In place of calculations or measurements, all entries below give a machine-learned model's estimate of what the named method would yield. Some random noise has been added.

If estimated r2SCAN is used for one Ti atom in an interstitial position sitting between the amorphous TaYO4 film and the Si(001) surface (remark: an idealized interface; a learned potential made the glass), the resulting segregation energy (minimum dopant energy over interface sites minus its energy within the semiconductor) is -0.3 eV.
The predicted minimum segregation energy (interface minus semiconductor interior, at the most favourable site) for Al on the Si sublattice at an interface site in the Lu (hcp)/Si(001) stack (remark: an idealized interface), using estimated r2SCAN, is about -1.3 eV.
Within estimated r2SCAN, the segregation energy (energy change on moving the dopant from inside the semiconductor to its most stable interface site) for interstitial Cr at the junction of Cd and Si(001) (remark: an idealized interface) comes to about -0.5 eV.
Estimated r2SCAN puts the minimum segregation energy (interface minus semiconductor interior, at the most favourable site) for an extra Au atom between lattice sites at the boundary between Si(111) and a film of PtGe (remark: an idealized interface) at about -2.36 eV.
Going by estimated r2SCAN, the segregation energy per dopant atom for F at an interstitial site placed at the amorphous ZrO1.71N0.19-on-SiGe3(001) interface (remark: an idealized interface; a learned potential made the glass) should be about -2.0 eV.
Our estimated r2SCAN estimate of the interface segregation energy for a single F interstitial at the boundary between SiGe(110) and a film of Nb (remark: an idealized interface) is about -1.7 eV.
According to estimated r2SCAN, the segregation energy (minimum dopant energy over interface sites minus its energy within the semiconductor) for the B_i defect at the plane of contact between amorphous Ta0.6Si0.4O2.3 and Si(001) (remark: an idealized interface; a learned potential made the glass) equals -1.00 eV.
The segregation energy for P occupying one Si site at the boundary between SiGe(001) and a film of Mo2C (remark: an idealized interface), according to estimated r2SCAN, is -1.3 eV.
For one Cr atom in an interstitial position at the boundary between SiGe(001) and a film of Yb3Si5 (AlB2 type with ordered vacancies) (remark: an idealized interface), estimated r2SCAN gives the segregation energy (energy change on moving the dopant from inside the semiconductor to its most stable interface site) as -1.9 eV.
Within the estimated r2SCAN approximation, the interfacial segregation energy for the Gd3Si5 (AlB2 type with ordered vacancies)/Ge(110) heterointerface hosting an interstitial Li atom (remark: an idealized interface) takes the value -0.3 eV.
This section concerns a substitutional Sn atom sitting between the amorphous Y0.8Sr0.2O1.4 film and the Si(001) surface (remark: an idealized interface; a learned potential made the glass), whose segregation energy in estimated r2SCAN is 0.0 eV.
Method: estimated r2SCAN; property: dopant segregation energy; structure: N on a host lattice site sitting between the amorphous TiO2 film and the Si(001) surface (remark: an idealized interface; a learned potential made the glass); value: -1.57 eV.
Note on a substitutional Sn atom in the interfacial region of amorphous Ta0.8Zr0.2O2.4/SiGe3(001) (remark: an idealized interface; a learned potential made the glass): segregation energy with estimated r2SCAN is about -0.3 eV.
Modelling N occupying one Si site at the amorphous Zr0.7La0.3O1.85/Si(001) interface (remark: an idealized interface; a learned potential made the glass) with estimated r2SCAN, one finds that the best-site segregation energy is -2.1 eV.
In this work, the segregation energy (negative when the best interface site is more stable than a site inside the semiconductor) for a single Se atom replacing Si at the interface of amorphous Ca0.8Ge0.2O1.2 on SiGe(001) (remark: an idealized interface; a learned potential made the glass) at the estimated r2SCAN level is about -1.04 eV.
Density functional theory with estimated r2SCAN puts the segregation energy for Mg on a host lattice site at the boundary between Ge(111) and a film of Tl (remark: an idealized interface) at -0.82 eV.
The estimated r2SCAN data give the dopant segregation energy for a single B atom replacing Si at the junction of Re and Si(110) (remark: an idealized interface) as -0.8 eV.
